Estimates, from a fitted model

# ML-estimated Debye temperature [kelvin]
Eu0.54La0.46FeAs2, 273
DyHfSb, 217
ReMoSb, 296
Rb2As3, 163
Rh2Hf, 297
PrPt2C2, 276
Al10Sr2O17, 577
Si2.2Mo5P0.8 (I4/mcm, tetragonal), 447
Fe3Sr2P2O2 (I4/mmm, tetragonal), 363
TiRhSb, 332
Sr2YCu4O8, 388
P63/mmc TiCrCoC, 581
Ce4Sb6Ru7, 259
Cu0.45Ni0.55, 406
MgBV4O8, 617
TmNi1.26Fe0.74P2, 415
VFe0.42Ru0.63Sb (F-43m, cubic), 301
Cr2LuLiO8, 380
CeCPd3, 225
Fe0.94Ga0.06, 443
W5SnGe2, 321
Cu2BaGeTe2O2, 215
TaOs1.5Ir0.5B2, 359
V11S, 425
Pt5GeB2, 223
AlTaGe, 362
Ni2Ca3Si7, 482
Bi2La8O15, 332
Zn2O, 291
SiNb5Pb2, 300
Pb1.5Bi0.5Pd, 157
Pr0.98Sb0.324As0.486Te1.21, 227